Surrogate-model predictions for real and hypothetical materials (not simulated directly).

When CoAsO4·H2O (space group C2/c) is calculated with ML-hybrid DFT (HSE06), the predicted bandgap energy is 3.36 eV.
We ran ML-hybrid DFT (HSE06) on Hg2 O6 Ra1 Sr1 Ti1 (space group Pnma) and found that its predicted bandgap energy is 3.27 eV.
When Br9 Nb2 Rb3 (space group P6_3/mmc) is calculated with ML-hybrid DFT (HSE06), the predicted bandgap energy is 1.31 eV.
We ran ML-DD-r²SCANH with spin-orbit coupling on KAg2SbS4 (space group P-1) and found that its predicted bandgap energy is 2.05 eV.
When Cr1 Ga2 O6 V1 (space group R3) is calculated with ML-hybrid DFT (HSE06), the predicted bandgap energy is 3.11 eV.
We ran ML-hybrid DFT (HSE06) on KV3O7 (space group Pmmn) and found that its predicted bandgap energy is 2.47 eV.
When Cs8 Fe1 S8 Sb7 Se8 (space group Pnma) is calculated with ML-hybrid DFT (HSE06), the predicted bandgap energy is 1.91 eV.
When Bi2 Cs4 Ge1 Te2 Zn1 (space group P-4m2) is calculated with ML-hybrid DFT (HSE06), the predicted bandgap energy is 0.55 eV.
When Cu2 Fe1 O6 U1 (space group Pccm) is calculated with ML-hybrid DFT (HSE06), the predicted bandgap energy is 2.14 eV.
When Ba1 Mn1 N4 Ti2 (space group Pmmn) is calculated with ML-hybrid DFT (HSE06), the predicted bandgap energy is 0.99 eV.
When Br6 Cs2 Gd1 K1 (space group Fm-3m) is calculated with ML-hybrid DFT (HSE06), the predicted bandgap energy is 5.45 eV.
When Cs3 Te4 V1 (space group Pnma) is calculated with ML-hybrid DFT (HSE06), the predicted bandgap energy is 1.65 eV.
When SrHfZrPbO6 (space group Cm) is calculated with ML-GW (G0W0 from r²SCAN), the predicted bandgap energy is 4.94 eV.
We ran ML-hybrid DFT (HSE06) on Cs2Ag2MnCl6 (space group C2/m) and found that its predicted bandgap energy is 3.84 eV.
We ran ML-hybrid DFT (HSE06) on La4Rh3Se (space group R-3m) and found that its predicted bandgap energy is 0.00 eV.
When Ag2 Be1 Ge1 Se4 (space group I-4) is calculated with ML-DD-r²SCANH with spin-orbit coupling, the predicted bandgap energy is 1.87 eV.
When Al4 Mg2 N12 Si5 (space group P4/mbm) is calculated with ML-DD-RSH-CAM, the predicted bandgap energy is 5.55 eV.
When Ag1 N1 O1 Si1 (space group Cmce) is calculated with ML-hybrid DFT (HSE06), the predicted bandgap energy is 2.73 eV.
We ran ML-hybrid DFT (HSE06) on Bi1 Po2 Tl1 (space group R-3m) and found that its predicted bandgap energy is 0.29 eV.
We ran ML-hybrid DFT (HSE06) on B3 Dy1 Ga2 Na6 O12 (space group I-4) (remark: 4f levels left out) and found that its predicted bandgap energy is 5.34 eV.
When Li1 Se8 V5 (space group Cm) is calculated with ML-hybrid DFT (HSE06), the predicted bandgap energy is 0.71 eV.
When Cu6 Mn1 O6 Se2 V1 (space group P-1) is calculated with ML-hybrid DFT (HSE06), the predicted bandgap energy is 0.56 eV.
When B4 In3 La1 O12 (space group R32) is calculated with ML-G0W0 with spin-orbit coupling, the predicted bandgap energy is 6.04 eV.
We ran ML-hybrid DFT (HSE06) on Ba2 Ga1 Te5 Zr1 (space group Cmc2_1) and found that its predicted bandgap energy is 0.00 eV.
We ran ML-hybrid DFT (HSE06) on C3 Ti5 (space group Cmcm) and found that its predicted bandgap energy is 0.00 eV.
We ran ML-hybrid DFT (HSE06) on Li2Ge2O5 (space group Ccc2) and found that its predicted bandgap energy is 5.31 eV.
We ran ML-hybrid DFT (HSE06) on Cl3 In1 Mg1 (space group Pnma) and found that its predicted bandgap energy is 3.32 eV.
We ran ML-hybrid DFT (HSE06) on Ge2 N4 Ti1 (space group C2) and found that its predicted bandgap energy is 3.31 eV.
When Ga10 La4 Ni1 Zn15 (space group P-1) is calculated with ML-hybrid DFT (HSE06), the predicted bandgap energy is 0.00 eV.
When Br5 Co1 Np1 (space group C2/c) is calculated with ML-hybrid DFT (HSE06), the predicted bandgap energy is 2.84 eV.
We ran ML-GW (G0W0 from r²SCAN) on Hg2AlNbO6 (space group Fm-3m) and found that its predicted bandgap energy is 2.66 eV.
We ran ML-hybrid DFT (HSE06) on Cu1 N2 Tc3 (space group P6_3/mmc) and found that its predicted bandgap energy is 0.00 eV.